Machine-learning estimates, not calculations

InGaZnO4 in No. 10, Na–Sn complex (Na_In–Sn_Ga), ordered alloy by ML-HSE06 => binding energy of the complex for (Na_In–Sn_Ga)¹⁺ from Na_In⁰ + Sn_Ga¹⁺ (positive = bound) 0.17 eV
zinc-blende SiGe in F-43m, Be on Ge's site next to Li on Ge's site, an ordered alloy by ML-HSE06 => binding energy of the complex for (Be_Ge–Li_Ge)⁰ from Be_Ge²⁻ + Li_Ge⁰ + 2 h⁺ (positive = bound) 0.73 eV
HfZrO4 in No. 7, C–Fe complex (C_Zr–Fe_Zr), ordered alloy by ML-HSE06 => binding energy of the complex for (C_Zr–Fe_Zr)¹⁺ from C_Zr¹⁺ + Fe_Zr⁰ (positive = bound) 0.57 eV
baddeleyite (ZrO2), Na–Ta complex (Na_Zr–Ta_Zr) by surrogate HSE06 => binding energy of the complex for neutral pair from neutral constituents (positive = bound) 4.73 eV
monoclinic HfO2 in No. 14, Sc–Co complex (Sc_Hf–Co_i) by ML-HSE06 => binding energy of the complex for (Sc_Hf–Co_i)²⁻ from Sc_Hf¹⁻ + Co_i¹⁻ (positive = bound) 0.09 eV
GaN, vacancy–C complex (Vac_N–C_i) by ML-predicted HSE06 => binding energy of the complex for (Vac_N–C_i)⁰ from Vac_N¹⁺ + C_i¹⁻ (positive = bound) 2.68 eV
α-quartz SiO2, Al–N complex (Al_Si–N_O) by surrogate HSE06 => binding energy of the complex for Fermi energy at mid-gap (positive = bound) -0.3 eV
Si, Ag–Se complex (Ag_Si–Se_Si) by ML-HSE06 => binding energy of the complex for (Ag_Si–Se_Si)⁰ from Ag_Si¹⁻ + Se_Si¹⁺ (positive = bound) 2.13 eV
4H-SiC, Cl–N complex (Cl_C–N_i) by ML-HSE06 => binding energy of the complex for Fermi energy at the valence band edge (positive = bound) -0.91 eV
θ-Al2O3, Ga–Fe complex (Ga_O–Fe_i) by surrogate HSE06 => binding energy of the complex for (Ga_O–Fe_i)¹⁺ from Ga_O⁰ + Fe_i¹⁺ (positive = bound) 1.37 eV
GaP, Cd–In complex (Cd_Ga–In_Ga) by ML-HSE06 => binding energy of the complex for (Cd_Ga–In_Ga)¹⁻ from Cd_Ga¹⁻ + In_Ga⁰ (positive = bound) -0.01 eV
BN in F-43m, Sc on B's site next to interstitial Fe by surrogate HSE06 => binding energy of the complex for (Sc_B–Fe_i)¹⁻ from Sc_B⁰ + Fe_i¹⁻ (positive = bound) 1.12 eV
anatase TiO2 in No. 141, As–Ge complex (As_O–Ge_Ti) by surrogate HSE06 => binding energy of the complex for (As_O–Ge_Ti)¹⁻ from As_O¹⁻ + Ge_Ti⁰ (positive = bound) 0.39 eV
C-type Sc2O3, Sr–Sr complex (Sr_Sc–Sr_Sc) by ML-HSE06 => binding energy of the complex for (Sr_Sc–Sr_Sc)¹⁺ from Sr_Sc⁰ + Sr_Sc¹⁺ (positive = bound) 0.62 eV
CuAu-I ordered InGaAs2 in No. 115, C–Co complex (C_As–Co_i), ordered alloy by estimated HSE06 => binding energy of the complex for (C_As–Co_i)⁰ from C_As¹⁻ + Co_i¹⁺ (positive = bound) 0.53 eV
ZnO, Na–Zr complex (Na_Zn–Zr_Zn) by ML-estimated HSE06 => binding energy of the complex for (Na_Zn–Zr_Zn)¹⁺ from Na_Zn¹⁻ + Zr_Zn²⁺ (positive = bound) 1.06 eV